| Formula | Symmetry | Case | Functional | Remark | Result |
|---|---|---|---|---|---|
| OsSbS | P2_1/c | As at the S position (As_S), in the growth that favours it most | ML-r2SCAN with HSE06 band edges | further charges may be stable | defect formation energy at mid-gap 0.42 eV |
| indium(101)/Ca-terminated calcium stannate (010) (orthorhombic perovskite type) | - | - | ML-r2SCAN+rVV10 with HSE06 band edges | - | Φ_Bn 0.37 eV |